Estimates for ideal, clean interfaces

formula, theory, remark, work of separation (WoS) [J/m2]
WP2 (010)/PbSe (100) stack, ML-predicted r2SCAN+rVV10, this method failed a lab check: work of separation, 0.53
P-4m2 InGaSb2(100) [zincblende (110)] on P63/mmc LiO(11-20), ML-predicted r2SCAN+rVV10, -, 0.72
Fm-3m BaTe(100) on P42/nmc ZrO2(100), ML-predicted r2SCAN+rVV10, -, 0.55
F-43m BeTe(111)A on Fm-3m Li2Te(111), ML-predicted r2SCAN+rVV10, -, 0.48
Pm-3m HoRh(100) on P42/mnm CoGa3(001), ML-predicted r2SCAN+rVV10, -, 3.86
Rh (100)/AuSn4 (110) stack, ML-predicted r2SCAN+rVV10, -, 3.36
CrSb (0001)/Zn (0001) stack, ML-predicted r2SCAN+rVV10, -, 1.57
Pnma Pt3Ge2(001) on P6/mmm YGa2(0001), ML-predicted r2SCAN+rVV10, -, 2.84